{"compound": "glassy cobalt-titanium-boron (85 at.% Co, 10 at.% Ti and 5 at.% B)", "method": "ML-r2SCAN meta-GGA", "remark": "a learned potential made the glass", "average coordination number": 12.5}